# A fitted model's guesses (not first-principles results)

- HfRhAl (space group P-62m): ML-r²SCAN modulus of rigidity 52 GPa
- Mn4RhS8 (space group R3m), neutral Mn vacancy defect (VMn), Mn-rich conditions: ML-r²SCAN ΔEf 2.87 eV
- Cd-doped Pt at 600 K: ML-r²SCAN GB segregation free energy -0.20 eV
- Al0.375Ga0.625As/AlAs0.375P0.625 on GaAs(001): ML-HSE06 with spin–orbit coupling (remark: this method failed a lab check) barrier height for holes going from the first layer to the second layer 0.57 eV